Machine-learning estimates, not calculations

Q: What does ML-DFT-HSE06 give for the V_Ge-V_Ge associate in hexagonal GeO2?
A: The binding energy (positive if they attract) (v_Ge(-2) + v_Ge(-2) → v_Ge–v_Ge(-4)) is -0.03 eV.

Q: What does surrogate DFT-HSE06 give for the Cl_N-Ga_i associate in GaN?
A: The binding energy (positive if they attract) (between neutral defects) is 0.68 eV.

Task: estimate the ML-predicted DFT-HSE06 result for the Si_As-Y_Ga associate in GaAs.
Answer: binding energy (positive if they attract) (between neutral defects) 0.13 eV

Task: estimate the ML-predicted DFT-HSE06 result for the C_Zr-La_Zr associate in m-ZrO2.
Answer: binding energy (positive if they attract) (C_Zr(-2) + La_Zr(-1) → C_Zr–La_Zr(-3)) 0.34 eV